Machine-learning estimates, not calculations

With ML-predicted r2SCAN+rVV10, we obtain for Lu2Ti2O7(110) on a TlBr(110) substrate a work of separation W_sep of 0.5 J/m^2.

Calculations on ZrW2(110) on a Cr2AlC(0001) substrate with ML-predicted r2SCAN+rVV10 yield a work of separation W_sep of 5.1 J/m^2.

With ML-predicted r2SCAN+rVV10, we obtain for LaPb3(110) on a Pr2O2Te(101) substrate (remark: this method failed a lab check: work of separation) a work of separation W_sep of 0.9 J/m^2.

Calculations on Cs2TeBr6(100) on a KI(100) substrate with ML-predicted r2SCAN+rVV10 yield a work of separation W_sep of 0.1 J/m^2.

With ML-predicted r2SCAN+rVV10, we obtain for SrPd5(10-10) on a Ru4Si3(010) substrate a work of separation W_sep of 3.7 J/m^2.

Calculations on NbRu(101) on a LiPd(10-10) substrate with ML-predicted r2SCAN+rVV10 yield a work of separation W_sep of 3.8 J/m^2.

With ML-predicted r2SCAN+rVV10, we obtain for ZrIr3(111) on a PtF4(100) substrate (remark: this method failed a lab check: work of separation) a work of separation W_sep of 2.5 J/m^2.

Calculations on hexagonal Co(0001) on a PdSi(101) substrate with ML-predicted r2SCAN+rVV10 yield a work of separation W_sep of 3.5 J/m^2.

Calculations on Fm-3m Ir(100) on Pnma IrSi(010) with ML-predicted r2SCAN+rVV10 yield a work of separation W_sep of 4.8 J/m^2.

With ML-predicted r2SCAN+rVV10, we obtain for PrH2(110) on a MnF2(110) substrate (remark: this method failed a lab check: work of separation) a work of separation W_sep of 1.4 J/m^2.

Calculations on Pnma GeSe(100) on C2/m Ga2O3(100) with ML-predicted r2SCAN+rVV10 yield a work of separation W_sep of 0.4 J/m^2.

With ML-predicted r2SCAN+rVV10, we obtain for PtSe2(0001) on a δ-NbN(100) substrate a work of separation W_sep of 1.2 J/m^2.

Calculations on Ni3N(0001) on an Al5C3N(0001) substrate with ML-predicted r2SCAN+rVV10 (remark: this method failed a lab check: work of separation) yield a work of separation W_sep of 2.3 J/m^2.

Calculations on P6/mmm SrAg5(0001) on Im-3m Li(111) with ML-predicted r2SCAN+rVV10 yield a work of separation W_sep of 1.7 J/m^2.

Calculations on Cu3Au(111) deposited on Pd-terminated PdCoO2(0001) with ML-predicted r2SCAN+rVV10 (remark: this method has passed no lab check, and failed one on pairs that react) yield a work of separation W_sep of 3.9 J/m^2.

With ML-predicted r2SCAN+rVV10, we obtain for Ge(110) on a HfS2(0001) substrate a work of separation W_sep of 0.3 J/m^2.

Calculations on Fm-3m Pd(110) on I4/m Zr5Te4(110) with ML-predicted r2SCAN+rVV10 yield a work of separation W_sep of 2.8 J/m^2.

With ML-predicted r2SCAN+rVV10, we obtain for AgCuS(100) on a SnSe(100) [Pnma] substrate a work of separation W_sep of 0.3 J/m^2.

Calculations on Bi2Te2Se(0001) on a Bi2GeTe4(0001) substrate with ML-predicted r2SCAN+rVV10 yield a work of separation W_sep of 0.3 J/m^2.

Calculations on WC(10-10) on a Ti5Se4(100) substrate with ML-predicted r2SCAN+rVV10 yield a work of separation W_sep of 1.3 J/m^2.

With ML-predicted r2SCAN+rVV10, we obtain for TbAs(100) on a Hf2Ge(211) substrate a work of separation W_sep of 1.8 J/m^2.

With ML-predicted r2SCAN+rVV10, we obtain for P-3m1 Sb2Te(0001) on P6/mmm NbAu2(10-11) a work of separation W_sep of 1.4 J/m^2.

With ML-predicted r2SCAN+rVV10, we obtain for PdTe(10-10) on a HfSiS(001) substrate a work of separation W_sep of 0.4 J/m^2.

With ML-predicted r2SCAN+rVV10, we obtain for I-4 Zr3Te(101) on P-1 Nb2Se9(010) (remark: this method failed a lab check: work of separation) a work of separation W_sep of 3.1 J/m^2.